Approximate values from a learned model for possibly hypothetical materials

| crystal | symmetry | method | elastic stiffness constant C33 [GPa] |
|---|---|---|---|
| Ir3GaAs2 | Pnma | ML-r2SCAN | 303 |